Rough figures, taken from calculations and perturbed at random

Q: What does approximate HSE06 give for Mg at a site normally held by Si next to substitutional C on the N site in beta-Si3N4 in P63/m (remark: C_N–Mg_Si(+3) can rearrange into a lower defect; C_N–Mg_Si can rearrange into a lower defect)?
A: The complex binding energy, C_N(+1) + Mg_Si(0) + 2 h⁺ → C_N–Mg_Si(+3) is 1.53 eV.

Q: What does approximate HSE06 give for a substitutional vanadium impurity at the Si site neighboring a C interstitial in 4H-SiC?
A: The pairing energy (> 0 is attractive) for vanadium_Si^{+1} + C_i^{+1} → (vanadium_Si–C_i)^{+2} is 1.49 eV.